amorphous Hf54Fe46 oxide by ML-r²SCAN+rVV10 (remark: a learned potential made the glass) => density 7.91 g/cm³
amorphous Ge₂₈Sb₃₈Se₃₄ by ML-r²SCAN+rVV10 (remark: a learned potential made the glass) => density 5.36 g/cm³